Machine-learning estimates, not calculations

* monoclinic HfO2 (P21/c, monoclinic), C_Hf–Cu_i: ML-estimated HSE06 binding energy (C_Hf^× + Cu_i^• -> (C_Hf–Cu_i)^•, isolated defects minus complex) 1.63 eV
* 4H-SiC (P63mc, hexagonal), C_Si–Cu_i: ML-estimated HSE06 binding energy (neutral pair from neutral constituents, isolated defects minus complex) 1.55 eV